These calculated values have been blurred a little, so none is exact.

The approximate r2SCAN result for the energy barrier for migration within the (0 0 1) plane of diffusion of interstitial Mo in tungsten sulfide WS2 (P6_3/mmc, bulk 2H, q = +1, unpaired electrons: 5) (remark: r2SCAN's barrier changed by -0.10 eV from the smaller supercell to the larger, so it may not be converged in the cell's size) is about 0.15 eV.
Approximate r2SCAN predicts the energy barrier for migration within the (0 0 1) plane for diffusion of interstitial Ga in YOF (R-3m, rhombohedral, q = +1) to be 0.89 eV.
Q: What is the approximate r2SCAN migration barrier for 3D diffusion for vanadium migration by the interstitial mechanism in ZnS (F-43m, zinc-blende, charge +2, unpaired electrons: 3) (remark: By the program's test, r2SCAN's top is a crossing of two electronic states, and not a smooth saddle)? A: about 1.68 eV.
The approximate HSE06 functional places the energy barrier for migration within the (0 0 1) plane for diffusion of interstitial Mo in ordered In0.5Ga0.5As (P-4m2, ordered zinc-blende, q = +2, unpaired electrons: 2) (remark: The search reached its limit of time before it had tried every likely hop, so a lower path is likelier than usual; If the spin changes on the way, to 4 unpaired electrons, the barrier in r2SCAN could be as low as 0.62 eV; If the spin changes on the way, to 4 unpaired electrons, the barrier in HSE06 could be as low as 0.62 eV) at 1.07 eV.
Modelling diffusion of interstitial F in gallium nitride GaN (q = -1) with approximate HSE06, one finds that the migration barrier E_m in the [0 0 1] direction is about 2.20 eV.
The migration barrier E_m in the [0 1 0] direction that approximate HSE06 assigns to vanadium migration by the interstitial mechanism in Al2O3 (C2/m, θ-phase, charge +3, unpaired electrons: 2) is about 0.91 eV.
The approximate r2SCAN data give the energy barrier for migration within the (0 0 1) plane for vacancy-assisted diffusion of substitutional S on N sites in tantalum nitride TaN (P-6m2, WC-type) as about 4.8 eV.
The predicted energy barrier for migration within the (0 0 1) plane for diffusion of interstitial Cr in BN (P6_3/mmc, hexagonal, q = 0) (remark: At the highest saddle the closed shell isn't the lowest electronic state; If the spin changes on the way, to 4 unpaired electrons, the barrier in r2SCAN could be as low as 0.35 eV; If the spin changes on the way, to 4 unpaired electrons, the barrier in HSE06 could be as low as 0.19 eV; If the spin changes on the way, to 2 unpaired electrons, the barrier in r2SCAN in the smaller cell could be as low as 1.31 eV), using approximate HSE06, is about 1.84 eV.
Here the energy barrier for migration within the (1 0 0) plane for Sr migration by the vacancy mechanism in HfO2 (P21/c, monoclinic, on Hf's site, paired with a vacancy of Hf, charge -6) (remark: The guest and the vacancy have formal charges of one sign, so they may repel, and be kept together only by the definition) is given by approximate r2SCAN as 3.1 eV.
Going by approximate r2SCAN, the migration barrier for 3D diffusion for Ca migration by the vacancy mechanism in Y2O3 (Ia-3, bixbyite, on Y's site, paired with a vacancy of Y, charge -4) (remark: The guest and the vacancy have formal charges of one sign, so they may repel, and be kept together only by the definition) should be about 2.65 eV.
